Neural-network predictions for possibly hypothetical materials.

crystal, space group, functional, total (electronic + ionic) dielectric constant
Sr2VO4F, "C2/c, no. 15", ML-r²SCAN, 10